Surrogate-model predictions

Pdᵢ migration in wurtzite ZnO (P6₃mc) (charge state +2) was studied in ML-predicted r2SCAN meta-GGA, where its migration barrier equals 0.98 eV.

Within ML-r2SCAN meta-GGA, Ti migration by the interstitial mechanism in ZnTe (F-43m) (zinc-blende, charge +4) is found to have a migration barrier of 1.52 eV.

Within ML-predicted r2SCAN meta-GGA, vacancy-mediated fluorine diffusion on the carbon sublattice in 4H-SiC (P6₃mc) (charge state -1) is found to have a migration barrier of 3.46 eV.

Fe migration by the interstitial mechanism in Cu2O (Pn-3m) (cuprite, charge +3) was studied in surrogate r2SCAN meta-GGA, where its migration barrier equals 0.63 eV.

Vacancy-mediated zinc diffusion on the zirconium sublattice in monoclinic ZrO₂ (P2₁/c) (charge state -4) was studied in ML-predicted r2SCAN meta-GGA, where its migration barrier equals 2.73 eV.

Within estimated r2SCAN meta-GGA, B migration by the interstitial mechanism in Y2O3 (Ia-3) (bixbyite, charge +1) is found to have a migration barrier of 1.34 eV.

Within surrogate r2SCAN meta-GGA, Geᵢ migration in zinc-blende CdTe (F4̄3m) (charge state +2) is found to have a migration barrier of 0.81 eV.

Vacancy-mediated silicon diffusion on the oxygen sublattice in anatase TiO₂ (I4₁/amd) (charge state 0) was studied in surrogate HSE06 hybrid DFT, where its migration barrier equals 2.34 eV.

Wᵢ migration in zinc-blende ZnSe (F4̄3m) (charge state +1) was studied in surrogate HSE06 hybrid DFT, where its migration barrier equals 0.74 eV.

Mnᵢ migration in wurtzite AlN (P6₃mc) (charge state +2) was studied in estimated HSE06 hybrid DFT, where its migration barrier equals 2.12 eV.

Within ML-r2SCAN meta-GGA, Nᵢ migration in zinc-blende AlAs (F4̄3m) (charge state +1) is found to have a migration barrier of 1.47 eV.

Vacancy-mediated tantalum diffusion on the calcium sublattice in fluorite-type CaF₂ (Fm3̄m) (charge state 0) was studied in surrogate r2SCAN meta-GGA, where its migration barrier equals 2.87 eV.

Sb migration by the interstitial mechanism in MgO (Fm-3m) (rock-salt, charge +1) was studied in ML-r2SCAN meta-GGA, where its migration barrier equals 0.8 eV.

Within ML-r2SCAN meta-GGA, W migration by the interstitial mechanism in ZnS (F-43m) (zinc-blende, charge +2) is found to have a migration barrier of 1.14 eV.

Mnᵢ migration in zinc-blende BAs (F4̄3m) (charge state +2) was studied in ML-estimated r2SCAN meta-GGA, where its migration barrier equals 1.87 eV.

Within surrogate r2SCAN meta-GGA, Auᵢ migration in zinc-blende BN (F4̄3m) (charge state -1) is found to have a migration barrier of 2.41 eV.